Machine-learning estimates, not calculations

polar orthorhombic HfO₂ (space group Pca2₁), W_Hf-Zr_Hf complex
functional: ML-predicted HSE06
remark: shallow levels aren't counted
(+1/0) charge transition level above the VBM: 3.46 eV